# Neural-network predictions for real and hypothetical materials (not first-principles results)

Calculations on Ti3Sb on amorphous ZrO2 with 2 O/nm² between them with ML-r2SCAN (remark: a learned potential made the glass; this method failed a lab check) yield an effective workfunction Φ_eff of 3.67 eV.